Au(111) on CaO(110) (rock salt structure)
functional: ML-r2SCAN+rVV10 with HSE06 band edges
electron barrier: 2.85 eV

olivine-type Mg2SiO4(100) covered by TiAl(101)
functional: ML-r2SCAN+rVV10 with HSE06 band edges
electron barrier: 2.63 eV

fluorite-type BaF2(111) covered by V(110)
functional: ML-r2SCAN+rVV10 with HSE06 band edges
electron barrier: 2.14 eV

rutile-type SnO2(101) covered by Al(001)
functional: ML-r2SCAN+rVV10 with HSE06 band edges
electron barrier: -0.44 eV

scheelite-type BaWO4(101) covered by Fe(110)
functional: ML-r2SCAN+rVV10 with HSE06 band edges
electron barrier: 1.80 eV

K(110) on LaScO3(001) (orthorhombic perovskite structure)
functional: ML-r2SCAN+rVV10 with HSE06 band edges
electron barrier: 1.51 eV

ilmenite-type MgTiO3(10−14) covered by Ir(001)
functional: ML-r2SCAN+rVV10 with HSE06 band edges
electron barrier: 1.66 eV

SiC(110) (zinc blende type) covered by Pd(111)
functional: ML-r2SCAN+rVV10 with HSE06 band edges
electron barrier: 0.89 eV

Sr-terminated orthorhombic perovskite-type SrZrO3(101) covered by Cd(0001)
functional: ML-r2SCAN+rVV10 with HSE06 band edges
electron barrier: 2.08 eV

Si3N4(0001) (α-silicon nitride type) covered by CuAu(101)
functional: ML-r2SCAN+rVV10 with HSE06 band edges
electron barrier: 4.20 eV

Fe(110) on Ga2O3(11−20) (corundum structure)
functional: ML-r2SCAN+rVV10 with HSE06 band edges
electron barrier: 0.69 eV

Ir(001) on GaN(10−10) (wurtzite structure)
functional: ML-r2SCAN+rVV10 with HSE06 band edges
electron barrier: 1.65 eV

Al(111) on Ti-ended PbTiO3(100) (tetragonal perovskite structure)
functional: ML-r2SCAN+rVV10 with HSE06 band edges
electron barrier: 0.43 eV

spinel-type ZnAl2O4(001) covered by Sb(0001)
functional: ML-r2SCAN+rVV10 with HSE06 band edges
electron barrier: 2.97 eV

ZrO2(−111) (baddeleyite type) covered by Al(111)
functional: ML-r2SCAN+rVV10 with HSE06 band edges
electron barrier: 1.10 eV

Os(0001) on BaF2(110) (fluorite structure)
functional: ML-r2SCAN+rVV10 with HSE06 band edges
electron barrier: 3.91 eV